Surrogate-model predictions for materials that may not exist (not simulated directly).

crystal; symmetry; system; functional; remark; result
MgNi; Pm-3m; (111) surface; ML-RPBE; -; adsorption energy of H by RPBE -0.58 eV
Cr6Ag6Mo3Pd6Pt31; P3m1, #156; -; ML-r2SCAN; -; plasma frequency 2.98 eV
Y3InN2; P6_3/mmc, #194; (0001) facet; ML-r2SCAN+rVV10; -; surface energy 1.63 J/m²
V6Sn2C; P-62m, #189; -; ML-r2SCAN; -; plasma frequency 1.73 eV
MgZn2SnPN5; P21; -; ML-r2SCAN+rVV10; -; hole mass 1.65 m_e
Ni75Nb15Si10 amorphous alloy; -; -; ML-r2SCAN; "a learned potential made the glass; the modulus is about 15% above a fully relaxed glass's"; Young's modulus 137 GPa
Fe(110) on WO2(111) (tugarinovite structure); -; -; ML-r2SCAN+rVV10; this method failed a lab check; work of separation 2.52 J/m²
Y2Sc2Te3Se2S2; P2/m, #10; -; ML-r2SCAN; -; estimated band gap 0.20 eV